Properties predicted by machine learning for known or invented materials

Within ML-DFT (r2SCAN), tetragonal SrTiPt2Al (I-4m2) is found to have a predicted band gap Eg of 0.00 eV.